Estimates for ideal, clean interfaces

* HfRu(110) [Pm-3m] grown on Ga2Se3(010) [Cc]: surrogate r2SCAN+rVV10 (remark: this method failed a lab check: work of separation) work of interfacial separation 2.1 J/m2
* Fm-3m VN(100) on Cmmm Ta5B6(111): surrogate r2SCAN+rVV10 work of interfacial separation 2.5 J/m2
* FePt(101) [P4/mmm] grown on Mo5Si3(110) [I4/mcm]: surrogate r2SCAN+rVV10 work of interfacial separation 4.4 J/m2
* Pm-3m Ti3AlN(110) on Fd-3m Lu2Ti2O7(110): surrogate r2SCAN+rVV10 (remark: this method failed a lab check: work of separation) work of interfacial separation 2.3 J/m2
* HfZrO4(001) [P-1] [baddeleyite (001)] grown on FeP2(010) [Pnnm]: surrogate r2SCAN+rVV10 work of interfacial separation 1.6 J/m2
* Cu3Au(100) [Pm-3m] grown on Mg3NF3(100) [Pm-3m]: surrogate r2SCAN+rVV10 (remark: this method failed a lab check: work of separation) work of interfacial separation 1.3 J/m2
* P63/mmc VP(10-10) on P-3m1 HfS2(0001): surrogate r2SCAN+rVV10 (remark: this method failed a lab check: work of separation) work of interfacial separation 0.3 J/m2
* LaNi2(111) [Fd-3m] grown on TaP(101) [I41md]: surrogate r2SCAN+rVV10 work of interfacial separation 3.1 J/m2
* I4/mcm Cr5B3(001) on C2/c LiTa3O8(110): surrogate r2SCAN+rVV10 (remark: this method failed a lab check: work of separation) work of interfacial separation 2.4 J/m2
* BaNbO3(110) [Pm-3m] grown on Zr5Si3(10-10) [P63/mcm]: surrogate r2SCAN+rVV10 work of interfacial separation 2.4 J/m2
* Hf5Te4(100) [I4/m] grown on TlErS2(0001) [R-3m]: surrogate r2SCAN+rVV10 (remark: this method failed a lab check: work of separation) work of interfacial separation 0.5 J/m2
* P63/mmc Li3As(10-10) on Pnma BaSi2O5(100): surrogate r2SCAN+rVV10 work of interfacial separation 0.7 J/m2